Surrogate-model predictions for materials that may not exist.

ML-r²SCAN predicts that a neutral Te vacancy in Ca4Ru6Te19 (space group I23) (Te-rich) has a formation energy of 1.50 eV.
ML-r²SCAN gives the (110) surface of Li2Sr3 (space group P42/mnm) a surface energy of 0.40 J/m².
ML-HSE predicts that the (111̄) ordered HfIn₀.₅Ga₀.₅F₇ surface (space group C2/c) (from the bulk band edges) has an ionization potential of 12.06 eV.
ML-r2SCAN+rVV10 predicts that ZnIn₂GeN₄ (space group I4̄) has a bulk modulus of 164 GPa.
ML-r²SCAN predicts that SiCaO₂ (space group P6₃/mmc) has a static dielectric constant of 10.4.
ML-r2SCAN+rVV10 with HSE06 band edges gives the PtSe₂ monolayer/Re (101̄0) interface (remark: this method failed a lab check) an electron barrier of 1.52 eV.
ML-HSE06+SOC gives the Hg₀.₁₈₇₅Mg₀.₈₁₂₅Te/Cd₀.₄₃₇₅Mg₀.₅₆₂₅Te interface, pseudomorphic on CdTe(001) (remark: this method failed a lab check) an electron barrier from the first layer into the second of 0.12 eV.
ML-HSE06 on a learned potential's paths predicts that V_H migration in C₅H₄O₃N₂ (space group Cmc2₁) (ion charge: 2, path: the easiest) has a migration barrier of 0.75 eV.